# A fitted model's guesses (not simulated directly)

- tetragonal CaMg2Hg3 (P4/mmm): ML-r²SCAN estimated electronic band gap 0.00 eV
- K0.5Na0.5NbO3/YScO3 heterostructure on NdGaO3(001): an ML model of a dielectric-dependent hybrid with spin–orbit coupling (remark: this method failed a lab check) conduction band offset of YScO3 with respect to K0.5Na0.5NbO3 3.75 eV